# Values estimated by a neural network for materials that may not exist (not first-principles results)

When the (40-1) face of Ba2NpZrO6 (C2/m, No. 12) is calculated with ML-r2SCAN meta-GGA, the surface energy is 1.10 J/m². We ran ML-DD-r²SCANH with spin-orbit coupling on InNb3O9 (P2_1, No. 4) and found that its predicted band gap is 4.69 eV. When the (121) face of LiCu3S2 (Ibam, No. 72) is calculated with ML-r²SCAN+rVV10, the ionization potential is 4.83 eV. When Ce3Rh4Ga2Si2 (Immm, No. 71) is calculated with ML-r2SCAN meta-GGA, the predicted band gap is 0.00 eV. We ran ML-HSE06 hybrid DFT on a substitutional magnesium impurity at the fluorine site in Ba3AlF9 (Pnma, No. 62) (remark: further charges may be stable) and found that its transition level above valence band (+1/0) is 6.84 eV. We ran ML-HSE06 hybrid DFT on a substitutional chlorine impurity at the sulfur site in Ag2CdSiSe2S2 (C2, No. 5) (remark: further charges may be stable) and found that its transition level above valence band (0/-1) is 1.74 eV. We ran an ML model of the study of a defect (r²SCAN, against HSE06's band edges) on a substitutional lead impurity at the strontium site in SrSc2O4 (P-62c, No. 190) (remark: further charges may be stable) and found that its defect's formation energy in mid-gap, under the growth that favours it is 0.67 eV. We ran ML-r²SCAN with HSE06 band edges on an aluminum-site vacancy in Ba2AlTaO6 (Fm-3m, No. 225) (in the growth that favours it most) (remark: further charges may be stable) and found that its formation energy with Fermi level in mid gap is 0.44 eV. We ran ML-r2SCAN meta-GGA on the (411) face of LaPdRh2 (I4/mmm, No. 139) and found that its work function is 3.37 eV. We ran ML-r2SCAN meta-GGA on the (010) surface of Li7In3 (P21/m) and found that its work function is 3.55 eV. We ran ML-HSE06 + spin-orbit coupling on In0.75Al0.25P/In0.1875Al0.8125As0.1875Sb0.8125 on GaSb(110) (remark: this method failed a lab check) and found that its hole barrier from the first layer into the second is -0.54 eV. When Cs6H4S (Cmcm, No. 63) (at 300 K) is calculated with ML-r2SCAN meta-GGA, the isotopically pure lattice thermal conductivity is 0.66 W/(m K). When Ba3TaAs3O (P-3c1, No. 165) is calculated with ML-HSE06 hybrid DFT, the electronic permittivity is 6.68. When a substitutional fluorine impurity at the tellurium site in In7Te10 (R32, No. 155) is calculated with ML-r²SCAN with HSE06 band edges (remark: further charges may be stable), the transition level above valence band (0/-1) is 0.94 eV. When Ir(001) deposited on YPO4(100) is calculated with ML-r²SCAN+rVV10 (remark: this method failed a lab check), the work of separation is 1.02 J/m². When the (213) face of Rh2ZnSb (I4/mmm, No. 139) is calculated with ML-r2SCAN meta-GGA, the work function is 4.50 eV. We ran ML-r2SCAN meta-GGA on CaZn7Te8O32 (C2, No. 5) and found that its energy of formation is -1.30 eV per atom. When AgOsCl6 (P4_2/m, No. 84) is calculated with ML-r2SCAN meta-GGA, the hole mass is 4.0 m_e. When two-layer NiIn2Te4 is calculated with ML-r²SCAN+rVV10 (remark: this method failed a lab check), the work of separation is 0.288 J/m². We ran ML-r²SCAN+rVV10 with HSE06 band edges on Al(111) on CaMoO4(001) (scheelite structure) and found that its electron barrier is 0.44 eV. When the (101) face of KCuNpTe2 (Pnma, No. 62) is calculated with ML-r2SCAN meta-GGA, the ionization potential is 3.23 eV. When Fr10K3Na2Sb5 (Cmmm, No. 65) is calculated with ML-HSE06 hybrid DFT, the electronic permittivity is 6.50. When Cs2BaAs2O7 (C2/c, No. 15) is calculated with ML-r2SCAN meta-GGA, the hole mass is 10.3 m_e. When a substitutional lanthanum impurity at the sodium site in NaCuO (I4/mmm, No. 139) is calculated with ML-HSE06 hybrid DFT (remark: further charges may be stable), the transition level above valence band (+1/0) is 2.06 eV.